Estimated by a model fitted to DFT

compound  functional  work of separation [J/m²]
film of Al(111) [Fm-3m] on Co2MnSi(111) [Fm-3m]  ML-estimated r2SCAN+rVV10  4.07
film of Co2Si(001) [Pnma] on Nb(100) [Im-3m]  ML-estimated r2SCAN+rVV10  4.44